Calculated results with some random noise added

[approximate hybrid DFT (HSE06)] HfO2 [Pca21], C on O's site next to Sr on Hf's site: binding energy (positive if they attract) (C_O(+1) + Sr_Hf(-2) → C_O–Sr_Hf(-1)) = 1.19 eV